Surrogate-model predictions

At the ML-predicted r2SCAN+rVV10 level, Au(100) covered by Cu(100) shows a work of separation W_sep of 3.09 J/m2.

At the ML-predicted r2SCAN+rVV10 level, P6/mmm HfB2(11-20) on P63/mmc ZrNi3(0001) shows a work of separation W_sep of 4.46 J/m2.

According to ML-predicted r2SCAN+rVV10, cubic C(111) covered by TiS2(0001) has a work of separation W_sep of 1.46 J/m2.

According to ML-predicted r2SCAN+rVV10, trigonal GeO2(10-10) covered by V2GaC(0001) (remark: this method failed a lab check: work of separation) has a work of separation W_sep of 4.34 J/m2.

According to ML-predicted r2SCAN+rVV10, F-43m GaP(110) on I-42d CuGaS2(101) has a work of separation W_sep of 0.76 J/m2.

At the ML-predicted r2SCAN+rVV10 level, Y2Ti2O7(100) covered by PdGa(100) (remark: this method failed a lab check: work of separation) shows a work of separation W_sep of 0.95 J/m2.

According to ML-predicted r2SCAN+rVV10, Ca(111) covered by Cu(100) has a work of separation W_sep of 2.19 J/m2.

According to ML-predicted r2SCAN+rVV10, ZnSnAs2(110) covered by ScPt(110) (remark: this method failed a lab check: work of separation) has a work of separation W_sep of 1.93 J/m2.

At the ML-predicted r2SCAN+rVV10 level, C2/m CoGe(100) on Fm-3m Ir(111) shows a work of separation W_sep of 3.88 J/m2.

According to ML-predicted r2SCAN+rVV10, Bi2MoO6(100) covered by ScPd3(100) (remark: this method failed a lab check: work of separation) has a work of separation W_sep of 2 J/m2.

According to ML-predicted r2SCAN+rVV10, P63/mmc CrSb(10-10) on F-43m GaN(111)B (remark: this method failed a lab check: work of separation) has a work of separation W_sep of 1.89 J/m2.

At the ML-predicted r2SCAN+rVV10 level, LaSF(001) covered by LaRh(111) (remark: this method failed a lab check: work of separation) shows a work of separation W_sep of 1.16 J/m2.